Compound  Symmetry  Case  Method  Ionisation energy [eV]
K2Pt3SnSe6(0001) surface  P-3m1  from the bulk band edges  ML-hybrid DFT (HSE06)  3.72
FeCrF6(100) surface  Fm-3m  from the bulk band edges  ML-r2SCAN+U  9.08
TlSbS2(10-2) surface  P2_1/c  from the bulk band edges  ML-r2SCAN+rVV10  4.98
Rb3AcU2Te6  C2/m  (100) surface, from the bulk band edges  ML-hybrid DFT (HSE06)  3.47
Ra3BiRu2O9(21-1) surface  C2/c  from the bulk band edges  ML-hybrid DFT (HSE06)  4.56
ZrSnO4(100) surface  Cmmm  from the bulk band edges  ML-hybrid DFT (HSE06)  8.68
In6RuO12(21-34) surface  R-3  from the bulk band edges  ML-DFT (r2SCAN)  6.12
CdZn4O5  P3m1  (11-20) surface, from the bulk band edges  ML-hybrid DFT (HSE06)  6.39